Approximate values: calculated results with some random noise added.

Here the interfacial interstitial energy relative to the main interface site for N_Ge at the GaAs/Ge(110) heterointerface (1.46×10¹⁴ per cm²) is given by approximate r2SCAN meta-GGA as -0.01 eV.
The predicted valence-band edge of AlP₀.₈₁₂₅Sb₀.₁₈₇₅ above that of In₀.₄₃₇₅Al₀.₅₆₂₅P for an AlPSb (Sb content 18.75%)/InAlP (In content 43.75%) heterostructure on a (001) GaAs substrate, using approximate HSE06+SOC, is 0.36 eV.
Property: work of interfacial separation; system: the P4/mmm FePt(101)/C2/c Lu₂SiO₅(111̄) interface (remark: this method failed a lab check: work of separation); approximate r2SCAN+rVV10 value: 1.11 J/m^2.
For reference, the approximate HSE06 hybrid DFT ΔE (substituting for P in bulk In₀.₅Ga₀.₅P, relative to the main interface site) for O incorporated on As or P sites at the In₀.₅Ga₀.₅P/GaAs(001) heterojunction interface (1.56×10¹⁴ per cm²) is about -0.02 eV.
Question: For the W Σ3(111) GB with interstitial H at site 1, what is the segregation energy per defect in approximate r2SCAN (Ansatz, on a learned potential's structure, mesh ang: 32)? Answer: about -1.2 eV.
The short answer is that the approximate HSE06 hybrid DFT (-/2-) double acceptor level above the valence band for an oxygen atom occupying a nitrogen lattice site neighboring an oxygen atom occupying a nitrogen lattice site in h-boron nitride (P6₃/mmc) (remark: the host may rearrange around O_N–O_N(-2)) is 5.07 eV.
In the approximate r2SCAN meta-GGA description of Fe in place of Al or Ga at the interface of AlAs on GaAs(001) (1.56×10¹⁴ per cm²), the interface segregation energy with respect to a bulk-like site in AlAs is -0.13 eV.
The approximate HSE06 hybrid DFT prediction for the interfacial segregation energy (Ge bulk reference) of Se in place of Ge or Si at the interface of Ge on Si(111) (1.95×10¹⁴ per cm²) is about -0.2 eV.
When Zn on Sn's site in rutile SnO2 (P42/mnm) is treated with approximate r2SCAN meta-GGA, the (0/-) acceptor level above the valence band is about 0.03 eV.
